Formula	Space group	Theory	Universal elastic anisotropy index
FrMoF7	Pa-3	ML-DFT (r2SCAN)	0.5